Ti8Co4P3Rh3 (Cm) was studied in ML-DFT-r2SCAN, where its formation energy equals -0.81 eV per atom.
Within ML-r2SCAN+rVV10, Ta2CoO6 (C2/m) is found to have a formation energy of -2.73 eV per atom.
Within ML-r2SCAN+rVV10, KV5Te8 (C2/m) is found to have a formation energy of -0.66 eV per atom.
In2Si3Te (P21) was studied in ML-HSEsol, where its formation energy equals -0.03 eV per atom.